KGaTe2 (P4_2/m) by ML-r2SCAN+rVV10 => conduction-band effective mass 0.44 m_e
InNbF6 (Fm-3m) by ML-r2SCAN+rVV10 => conduction-band effective mass 14.7 m_e
CuPdRhS4 (Imma) by ML-r2SCAN+rVV10 => conduction-band effective mass 0.41 m_e
C12H21F2KO3S (P2_1) by ML-r2SCAN+rVV10 => conduction-band effective mass 5.9 m_e
Na2Sc2PuS6 (C2/m) by ML-r2SCAN+rVV10 => conduction-band effective mass 9.7 m_e
Li6Ge2Bi3Sb3O22 (R3m) by ML-r2SCAN => conduction-band effective mass 0.33 m_e
C20H16ClNO (P1) by ML-HSE06 with spin-orbit coupling where it matters, over all directions => conduction-band effective mass 6.0 m_e
LaMoO4Cl (Pbam) by ML-r2SCAN => conduction-band effective mass 2.71 m_e
Na3RuO5 (P3_121) by ML-r2SCAN => conduction-band effective mass 16.8 m_e
LaYMn2Fe2S8 (P1), carriers: electrons by ML-HSE06 with spin-orbit coupling where it matters => conduction-band effective mass 4.4 m_e
Ba3SrP2Cl2 (Imma) by ML-r2SCAN+rVV10 => conduction-band effective mass 0.48 m_e
H24C31S4N8 (Pca2_1) by ML-r2SCAN => conduction-band effective mass 7.9 m_e
In3GaSi4Ge2Te6 (P-1) by ML-r2SCAN+rVV10 => conduction-band effective mass 0.33 m_e
Na2Al2P3 (P2_1/c) by ML-r2SCAN+rVV10 => conduction-band effective mass 0.73 m_e
GeNbF5 (C2/c) by ML-r2SCAN+U => conduction-band effective mass 10.2 m_e
CsRb2K3F6 (C2/m) by ML-r2SCAN => conduction-band effective mass 0.50 m_e
Ba4Cu2Tc3B2O14 (I-4) by ML-r2SCAN => conduction-band effective mass 4.3 m_e
NiW2O7 (C2/c) by ML-r2SCAN+U => conduction-band effective mass 2.00 m_e
C10H10N2O7S2Zn2 (C2/c) by ML-r2SCAN+rVV10 => conduction-band effective mass 7.9 m_e
Hg2Zn3O5 (P2_1) by ML-r2SCAN => conduction-band effective mass 0.30 m_e
ScInTe3 (Pnma) by ML-r2SCAN => conduction-band effective mass 0.92 m_e
Y2IrS6 (P2_1/c) by ML-r2SCAN => conduction-band effective mass 1.79 m_e
Sr3V2O2Se6 (P-3) by ML-r2SCAN, without spin-orbit coupling, over all directions => conduction-band effective mass 3.2 m_e
K3Co(PO2)6 (Fm-3) by ML-r2SCAN+U => conduction-band effective mass 11.7 m_e
NaSr4Sb3O12 (Im-3m) by ML-r2SCAN => conduction-band effective mass 0.38 m_e
Sr3Al3InNiO10 (P4/nmm) by ML-r2SCAN => conduction-band effective mass 0.55 m_e
MgSi2P2Cl2 (R3m) by ML-r2SCAN+rVV10 => conduction-band effective mass 0.46 m_e
K2PtAs2S6 (P-3) by ML-r2SCAN+rVV10 => conduction-band effective mass 0.93 m_e
BiAl2BS6 (C2/c) by ML-r2SCAN => conduction-band effective mass 0.89 m_e
Mg3Ga2Se6 (C2) by ML-r2SCAN+rVV10 => conduction-band effective mass 0.236 m_e
NaHSO4 (P21/c) by ML-r2SCAN => conduction-band effective mass 0.55 m_e
Ca5TiMn2FeO12 (Pc) by ML-r2SCAN+U => conduction-band effective mass 1.01 m_e